Estimates, from a fitted model

ML-estimated enthalpy of formation from the elements [eV per atom]
CsLaF4: -3.98
Mg0.3In0.7Zn: -0.10
SmAs2Ni3 (#12): -0.74
Zn2Si: -0.06
Hf2GeN4: -1.23
NdFeB2O6: -2.77
ErOF: -4.23
Mg2W (#12): 0.16
Mn2O5F4: -1.42
GaAs3N3Cl9: -0.56
Ca24Y5: 0.00
Sr2Li3AlH10: -0.46
Rb7O: -0.40
KIBr2: -1.09
V8O41: -1.29
Sr3SiI2: -1.30
BiS0.21Se0.79I: -0.36
Zr9Ni13Sb13: -0.68
Mg2H17CBr4O10: -1.24
SrMn0.2Be0.8F4 (P21/c): -3.84
CuH8SO8: -1.15
V0.06Ti0.947S2: -1.42
YGe5: -0.30
BaV8As8: -0.62
Sr2Pd: -0.44
Co0.86Te0.8Se0.2: -0.21
Fe1.99Zn0.01O3: -1.71
SrAs6: -0.34
Na2SnF6: -2.92
S2SiH4O10: -1.62
CaNd2O4: -3.58
CsSrCl3 (Pnma): -2.67